A machine-learned model estimated all of the following values to approximate the stated functional; they are not calculations or measurements. Some random noise has been added.

Result for the vacancy-dopant cluster CV in diamond-cubic Ge (Fd-3m) after capturing one carbon atom in an interstitial position (remark: all defects neutral), surrogate HSE06 hybrid DFT level, stepwise interstitial binding energy: 3.78 eV.
Evaluating the attachment energy (one extra neutral interstitial joining a neutral cluster, positive if bound) for an interstitial boron atom held at a vacant site bordered by three Be in substitutional positions in α-Ge with surrogate HSE06 hybrid DFT gives about 3.2 eV.
In this work, the neutral-interstitial binding energy for silicon-I containing nitrogen at an interstitial site attached to a complex of one vacancy and four Zn on adjoining lattice sites at the surrogate HSE06 hybrid DFT level is about 1.9 eV.
Note that the surrogate HSE06 hybrid DFT pairing energy (neutral defects, energy released on pairing) for a defect pair of F incorporated on the Ge sublattice and Nb incorporated on the Si sublattice in zinc-blende Si0.5Ge0.5 (ordered arrangement of the alloy atoms) is 2.7 eV.
In this work, the interstitial trapping energy (energy before capture minus energy after, neutral charge states throughout) for the vanadium interstitial bound to a cluster of three Ga substituted next to a vacancy in Ge at the surrogate HSE06 hybrid DFT level is 2.3 eV.
Within the surrogate HSE06 hybrid DFT approximation, the capture energy (drop in energy on adding one neutral interstitial to the neutral cluster) for diamond-cubic Ge (Fd-3m) containing vanadium at an interstitial site attached to a vacancy with two As on neighbouring lattice sites takes the value 3.4 eV.
At the surrogate HSE06 hybrid DFT level, the Eb (neutral pair from neutral constituents, > 0 is attractive) for the tungsten-zinc pair (W(Si)–Zn(i)) in silicon is 1.8 eV.
If surrogate HSE06 hybrid DFT is used for a single zinc interstitial added to the Si4V complex in diamond-cubic Ge (Fd-3m), the resulting interstitial detachment energy (cost of moving the added interstitial far from the cluster, all species neutral) is 4.99 eV.
Next is substitutional Li complexed with substitutional vanadium in Si-I, where surrogate HSE06 hybrid DFT puts the Eb for neutral pair from neutral constituents (positive if bound) at 2.9 eV.
The interstitial trapping energy that surrogate HSE06 hybrid DFT assigns to the hydrogen interstitial trapped by the dopant-decorated vacancy B2V in Si-I (remark: all defects neutral) is about 2.54 eV.
